Machine-learning estimates, not calculations

hexagonal CdS(10-10) on a cubic AgBr(100) substrate | ML-estimated r2SCAN+rVV10 | work of separation per unit area 0.57 J/m2
body-centered tetragonal In(001) on a monoclinic TaON(11-1) substrate | ML-estimated r2SCAN+rVV10 (remark: this method failed a lab check: work of separation) | work of separation per unit area 0.68 J/m2
cubic ScPd3(100) on a tetragonal Cu2HgGeS4(001) substrate | ML-estimated r2SCAN+rVV10 (remark: this method failed a lab check: work of separation) | work of separation per unit area 2.34 J/m2
Pm-3m YPd3(100) on Fm-3m KH(110) | ML-estimated r2SCAN+rVV10 (remark: this method failed a lab check: work of separation) | work of separation per unit area 1.49 J/m2
Fm-3m Au(110) on R-3m Ti8C5(0001) | ML-estimated r2SCAN+rVV10 | work of separation per unit area 4.06 J/m2
interface between Pb(001) and CuAl2-type Ta2Si(112) | ML-estimated r2SCAN+rVV10 (remark: this method has passed no lab check, and failed one on pairs that react) | interface separation energy 1.79 J/m2
tetragonal CuAl2(110) on a C49 ZrSi2(021) substrate | ML-estimated r2SCAN+rVV10 | work of separation per unit area 2.13 J/m2
orthorhombic HfGeTe4(010) on a cubic PbTiO3(110) substrate | ML-estimated r2SCAN+rVV10 | work of separation per unit area 0.33 J/m2